Calculated results with some random noise added

At the approximate HSE06 level, an Al_Zr substitution in HfZrO4 (space group Pc) (an ordered alloy) shows a transition level for 0/-1 relative to the VBM of 0.86 eV.
According to approximate HSE06, the Sn_Hf-V_O pair in monoclinic HfO2 (space group P21/c) has a charge-conserving binding energy for Sn_Hf(0) + v_O(+2) → Sn_Hf–v_O(+2) of 0.41 eV.
According to approximate r2SCAN, Fe interstitial in the +1 charge state in AlAs (space group F-43m) (zinc-blende, unpaired electrons: 3) has a long-range migration barrier (in all three dimensions) of 0.69 eV.
At the approximate HSE06 level, the Al-on-Ge substitution immediately neighbouring Al at a site normally held by Ge in α-quartz GeO2 shows an energy lowering upon pairing, Al_Ge(-1) + Al_Ge(-1) → Al_Ge–Al_Ge(-2) of -0.87 eV.
According to approximate HSE06, Al substituting for Zr in the first coordination shell of the Mg-on-Zr substitution in monoclinic ZrO2 has an equilibrium binding energy at the conduction band's bottom of -0.28 eV.
At the approximate HSE06 level, a single La atom replacing Al and the La-on-Al substitution on neighbouring sites in α-Al2O3 shows a binding energy (positive if they attract) (La_Al(0) + La_Al(+1) → La_Al–La_Al(+1)) of 0.7 eV.
At the approximate HSE06 level, the V_N-H_i complex in orthorhombic Si2N2O (remark: v_N–H_i can rearrange into a lower defect; v_N can rearrange into a lower defect) shows an energy gain upon v_N(-1) + H_i(-1) → v_N–H_i(-2) of 0.53 eV.
According to approximate HSE06, a Li atom occupying a Mg site next to a Ti atom occupying a Mg site in MgO (space group Fm-3m) has a ε(+1/0) above the valence band maximum of 4.6 eV.
According to approximate DFT-HSE06, the complex formed by B on the C site and vanadium on the Si site in 4H-SiC has a (0/-) charge transition level above the VBM of 2.47 eV.
According to approximate HSE06, Zn at a Ga site beside Al substituting for Ga in crystalline InGaZnO4, with Ga and Zn ordered in rows has a 0/-1 level below the conduction band minimum of 2.24 eV.
According to approximate HSE06, the Hf_Si-Zr_Si complex in quartz (SiO2) (space group P3221) has an energy of the +1/0 transition below the conduction band bottom of 6.77 eV.
According to approximate HSE06, interstitial H and a single Sb atom replacing Sn side by side in tetragonal rutile SnO2 has a binding energy associated with Sb_Sn(+1) + H_i(+1) → Sb_Sn–H_i(+2) of -0.59 eV.
According to approximate HSE06, O occupying one C site and P substituting for C on neighbouring sites in diamond (C) has an energy released by the reaction O_C(0) + P_C(+1) → O_C–P_C(+1) of 1.03 eV.
At the approximate HSE06 level, the Y_Al-V_N complex in wurtzite AlN (space group P63mc) shows a complex binding energy for total charge +1 of 1.01 eV.
At the approximate HSE06 level, the Sn_In substitutional defect immediately neighbouring substitutional P on the In site in zinc-blende InP shows a fixed-charge binding energy for P_In(+1) + Sn_In(+1) → P_In–Sn_In(+2) of -0.32 eV.
At the approximate HSE06 level, interstitial B atoms in charge state -1 in GaAs (zinc-blende) shows a migration barrier (in all three dimensions) of 1.61 eV.
At the approximate HSE06 level, Ti on the Ga sublattice in the first coordination shell of the Be-on-Ga substitution in beta-Ga2O3 (space group C2/m) shows a binding energy (positive if they attract) (Fermi level at mid-gap) of 0.36 eV.
According to approximate r2SCAN, N_O bound to a nearest-neighbour O vacancy in the +1 charge state in ZrSiO4 (zircon-type) (remark: In r2SCAN a form with the empty site further from the guest, or the host further rearranged, lies up to 0.5 eV below the lowest compact form; The r2SCAN search in 96 sites also met a path whose top is at only about 1.8 eV) has a rate-limiting migration barrier (along [1 0 0]) of 1.9 eV.
At the approximate HSE06 level, a zirconium atom occupying an indium site paired with a missing oxygen atom in bixbyite In2O3 shows a E(+2/+1) − E_VBM of 2.07 eV.
According to approximate HSE06, O on N's site next to O on N's site in wurtzite GaN has a binding energy, neutral complex from neutral partners of -0.73 eV.
According to approximate r2SCAN, B atom at an interstitial site in fcc Ir has an energy barrier for diffusion (excluding formation) (in all three dimensions) of 3.25 eV.
According to approximate HSE06, the first-neighbour pair formed by P occupying one S site and one P atom in place of a host S atom in bulk 2H-MoS2 (remark: P_S–P_S(0) has its parts in two layers) has a defect-pair binding energy for P_S(-1) + P_S(-1) + 2 h⁺ → P_S–P_S(0) of 0.72 eV.
According to approximate HSE06, Se replacing a Si atom next to an extra, interstitial H atom in silicon has a binding energy (positive if they attract) (Se_Si(0) + H_i(+1) → Se_Si–H_i(+1)) of 1.93 eV.
At the approximate r2SCAN level, interstitial In with charge +1 in Cu2O (space group Pn-3m) (cuprite) shows a diffusion barrier (in all three dimensions) of 0.74 eV.